Surrogate-model predictions for known or invented materials (not calculations):

Calculations on BaGe4O9 (space group P321) with ML-r²SCAN yield an average linear thermal expansion coefficient at 300 K of 5.4 ppm/K.
Calculations on monoclinic ScNi2TeAs (space group C2) with ML-r²SCAN yield an average linear thermal expansion coefficient at 300 K of 12.3 ppm/K.
Calculations on Al3InC (space group Pm-3m) with ML-r²SCAN yield an average linear thermal expansion coefficient at 300 K of 11.2 ppm/K.
With ML-r²SCAN, we obtain for monoclinic Ba3Y4ScCu3Ge2O16 (space group C2) an average linear thermal expansion coefficient at 300 K of 9.8 ppm/K.
With ML-r2SCAN, quasi-harmonic to first order, we obtain for orthorhombic ZrTiAl2In (space group Cmmm) an average linear CTE at 300 K (r2SCAN) of 10.0 ppm/K.
With ML-r2SCAN, quasi-harmonic to first order, we obtain for Hf3Ti3B5H2 (space group R-3m) an average linear CTE at 300 K (r2SCAN) of 6.6 ppm/K.
Calculations on rhombohedral Lu6NpO12 (space group R-3) with ML-r²SCAN yield an average linear thermal expansion coefficient at 300 K of 7.5 ppm/K.
With ML-r2SCAN+rVV10, we obtain for cubic Sc3Te4 (space group I-43d) an average linear thermal expansion coefficient at 300 K of 17.9 ppm/K.
Calculations on tetragonal Ni3Cu13 (space group P4/mmm) with ML-r2SCAN, quasi-harmonic to first order yield an average linear CTE at 300 K (r2SCAN) of 13.7 ppm/K.
Calculations on rhombohedral MnPaO3 (space group R-3c) with ML-r2SCAN+U yield an average linear thermal expansion coefficient at 300 K of 7.3 ppm/K.
Calculations on monoclinic Pb6Mn5Ge3N14 (space group C2/m) with ML-r2SCAN, quasi-harmonic to first order yield an average linear CTE at 300 K (r2SCAN) of 9.6 ppm/K.
Calculations on EuSbSiO6 (space group R3c) with ML-r2SCAN, quasi-harmonic to first order yield an average linear CTE at 300 K (r2SCAN) of 4.7 ppm/K.
Calculations on hexagonal Hf2PN (space group P63/mmc) with ML-r²SCAN yield an average linear thermal expansion coefficient at 300 K of 6.6 ppm/K.
Calculations on trigonal BiGaTeO6 (space group P-31c) with ML-r2SCAN+U yield an average linear thermal expansion coefficient at 300 K of 6.9 ppm/K.
Calculations on Hf3Si2 (space group P4/mbm) with ML-r²SCAN yield an average linear thermal expansion coefficient at 300 K of 7.0 ppm/K.
With ML-r²SCAN, we obtain for orthorhombic Mn3Zn5Fe2Au15 (space group Pmmm) an average linear thermal expansion coefficient at 300 K of 16.9 ppm/K.
Calculations on tetragonal gallium orthoarsenate (space group I41md) with ML-r2SCAN, quasi-harmonic to first order yield an average linear CTE at 300 K (r2SCAN) of 7.0 ppm/K.
With ML-r2SCAN, quasi-harmonic to first order, we obtain for rhombohedral LuO3Si7 (space group R-3c) an average linear CTE at 300 K (r2SCAN) of 4.2 ppm/K.
With ML-r2SCAN, quasi-harmonic to first order, we obtain for HP-cesium pentaborate an average linear CTE at 300 K (r2SCAN) of 12.4 ppm/K.
With ML-r2SCAN+rVV10, we obtain for cubic ordered Hg0.875Zn0.125Te (space group F-43m) an average linear thermal expansion coefficient at 300 K of 5.3 ppm/K.
With ML-r2SCAN, quasi-harmonic to first order, we obtain for tetragonal La4Al15Zn5Pt9Au3 (space group P4/nmm) an average linear CTE at 300 K (r2SCAN) of 10.5 ppm/K.
Calculations on NiPdTe (space group Pnma) with ML-r2SCAN, quasi-harmonic to first order yield an average linear CTE at 300 K (r2SCAN) of 16.6 ppm/K.
Calculations on Ir4ZnGa2 (space group Cmcm) with ML-r2SCAN, quasi-harmonic to first order yield an average linear CTE at 300 K (r2SCAN) of 8.9 ppm/K.
With ML-r²SCAN, we obtain for trigonal Zn10(PO4)6S (space group P-3) an average linear thermal expansion coefficient at 300 K of 7.5 ppm/K.
Calculations on cubic TaMn10Si2N7 (space group Fd-3m) with ML-r2SCAN, quasi-harmonic to first order yield an average linear CTE at 300 K (r2SCAN) of 10.6 ppm/K.
Calculations on WMo2N3 (space group P63/mcm) with ML-r²SCAN yield an average linear thermal expansion coefficient at 300 K of 5.0 ppm/K.
With ML-r²SCAN, we obtain for Nd5NSe4 (space group R-3m) an average linear thermal expansion coefficient at 300 K of 11.5 ppm/K.
Calculations on tetragonal V5Mn4Ga (space group P4/mmm) with ML-r²SCAN yield an average linear thermal expansion coefficient at 300 K of 11.8 ppm/K.
With ML-r²SCAN, we obtain for orthorhombic Ga5Ge (space group Cmmm) an average linear thermal expansion coefficient at 300 K of 26.3 ppm/K.
Calculations on MnNi (space group P4/mmm) with ML-r2SCAN, quasi-harmonic to first order yield an average linear CTE at 300 K (r2SCAN) of 11.9 ppm/K.
Calculations on orthorhombic Zr11Al8Pt (space group C222) with ML-r2SCAN, quasi-harmonic to first order yield an average linear CTE at 300 K (r2SCAN) of 8.4 ppm/K.
With ML-r2SCAN, quasi-harmonic to first order, we obtain for trigonal Ca3Zn2SiAgPd (space group P-3m1) an average linear CTE at 300 K (r2SCAN) of 17.2 ppm/K.